# Surrogate-model predictions (not first-principles results)

Ba2 Cu1 Ge4 Pd3 in P-4m2, No. 115 was studied in ML-DFT-r2SCAN, where its plasma energy ħω_p equals 4.33 eV.